At the ML-DFT (r2SCAN) level, orthorhombic CaUO4 [Pbcm] shows a total infrared intensity of 6133 km/mol.
At the ML-DFT (r2SCAN) level, tetragonal Ac2O2(TeO4) [I41/acd] shows a total infrared intensity of 5913 km/mol.
According to ML-r²SCAN+rVV10 and r²SCAN, LiTbSe2 [R-3m] has a total infrared intensity of 1526 km/mol.
At the ML-DFT (r2SCAN) level, orthorhombic Sr2GeO4 [Fddd] shows a total infrared intensity of 3585 km/mol.
According to ML-r²SCAN+rVV10 and r²SCAN, triclinic C6H4AgN3O3 [P-1] has a total infrared intensity of 4674 km/mol.
According to ML-r²SCAN+rVV10 and r²SCAN, monoclinic Cd10SbP3I8 [Cm] has a total infrared intensity of 1849 km/mol.
At the ML-DFT (r2SCAN) level, orthorhombic La3Lu3Ga2O12 [Cmc21] shows a total infrared intensity of 15291 km/mol.
According to ML-DFT (r2SCAN), AcZrBiS5 [P21/c] has a total infrared intensity of 6109 km/mol.
At the ML-r²SCAN+rVV10 and r²SCAN level, tetragonal MgZnTe2 [P-4m2] shows a total infrared intensity of 818 km/mol.
At the ML-DFT (r2SCAN) level, cubic RbBaScMoO6 [F-43m] shows a total infrared intensity of 16435 km/mol.
According to ML-DFT (r2SCAN), orthorhombic AgAlTeS [I212121] has a total infrared intensity of 1313 km/mol.
According to ML-DFT (r2SCAN), monoclinic Ba2Hf3O8 [C2/m] has a total infrared intensity of 11295 km/mol.
According to ML-DFT (r2SCAN), monoclinic HfZr5Al2Co6Sb4 [P21/m] has a total infrared intensity of 8081 km/mol.
According to ML-r²SCAN+U and HSE06, monoclinic Sr3Ca3Fe4O12 [P21] has a total infrared intensity of 16446 km/mol.
At the ML-DFT (r2SCAN) level, Ta3P9O28F4 [Cm] shows a total infrared intensity of 39126 km/mol.
At the ML-r²SCAN+U and HSE06 level, triclinic Pb2Mn2SO9 [P-1] shows a total infrared intensity of 12289 km/mol.